Estimates, from a fitted model

# ML-estimated Debye temperature [kelvin]; ML-estimated mean atomic volume [Å³]; ML-estimated polycrystalline shear modulus [GPa]
La6Ni6As17 = 304, 20.0, 49.2
Co6CuP4 = 479, 11.46, 89
Mn1.4Cd0.75Cu5P2 = 285, 13.65, 44.2
YPPt0.05Rh0.95 = 318, 17.42, 62
Ba5N9 (Fdd2) = 252, 19.35, 24.3
Ta2V3.59Si0.41 = 349, 15.01, 74
Cr3VLaBr3O7 = 315, 16.16, 32.1
Re0.79Mo0.21 = 350, 14.89, 139
LuSiCu3 = 322, 14.69, 60
TaSi3Se8 = 168, 26.4, 11.2
Ce2Mg2Si3 = 345, 22.1, 45.9
CrRe = 395, 13.38, 122
NaAg1.5Pd0.5 = 218, 19.79, 22.1
HfCoIrCd = 286, 15.86, 73
Co10EuN2 = 365, 11.53, 73
SbTi2 = 265, 18.48, 41.9
PrSi2Zn2 = 361, 18.43, 47.1
Al0.32Re3Si6.68 = 559, 13.23, 145
Pt2KZnSb2 = 201, 23.8, 23.8
La2Bi2P4Pd2Ru = 240, 20.8, 41.9
YSi2Os3 = 372, 15.77, 105
Mo5GeB2 = 484, 12.71, 139
Re2Rb2K3Br3O14 = 201, 17.99, 11.5
Bi4K3S3 = 150, 32.6, 11.1